Surrogate-model predictions

FeRh(110)/Cu(111) junction; ML-predicted r²SCAN+rVV10; work of separation 3.63 J/m²
Cmcm TaB(111) on Pm-3n Cr3Si(100); ML-predicted r²SCAN+rVV10; work of separation 4.78 J/m²
Si-terminated Ti3SiC2(0001) covered by Au(001); ML-predicted r²SCAN+rVV10 (remark: this method has passed no lab check, and failed one on pairs that react); work of separation 2.68 J/m²
PaAs2(001)/ScGe2(021) junction; ML-predicted r²SCAN+rVV10; work of separation 1.4 J/m²
LuRh2(110)/TaN(10-10) [P-6m2] junction; ML-predicted r²SCAN+rVV10; work of separation 2.86 J/m²
Ni2B(112) covered by Al3Sc(111); ML-predicted r²SCAN+rVV10 (remark: this method has passed no lab check, and failed one on pairs that react); work of separation 3.87 J/m²
TiAl-terminated Ti3AlN(001) covered by Al3Sc(111); ML-predicted r²SCAN+rVV10 (remark: this method has passed no lab check, and failed one on pairs that react); work of separation 2.51 J/m²
LaTe(100)/PrMg(110) junction; ML-predicted r²SCAN+rVV10; work of separation 1.02 J/m²
MgF2(110)/KPrO2(0001) junction; ML-predicted r²SCAN+rVV10; work of separation 0.34 J/m²
TiAl3(001)/K(100) junction; ML-predicted r²SCAN+rVV10; work of separation 0.89 J/m²
YGe3(010)/PrCd(110) junction; ML-predicted r²SCAN+rVV10; work of separation 2.24 J/m²
Hf(10-10)/hexagonal C(0001) junction; ML-predicted r²SCAN+rVV10; work of separation 1.1 J/m²
LaRu2(111)/tetragonal MoO2(101) junction; ML-predicted r²SCAN+rVV10; work of separation 2.75 J/m²
C54-type TiSi2(111) covered by Pd(111); ML-predicted r²SCAN+rVV10 (remark: this method has passed no lab check, and failed one on pairs that react); work of separation 3.97 J/m²
MoP(10-10)/PtSe2(0001) junction; ML-predicted r²SCAN+rVV10; work of separation 0.63 J/m²
InP(111)B/La2O2S(0001) junction; ML-predicted r²SCAN+rVV10; work of separation 0.74 J/m²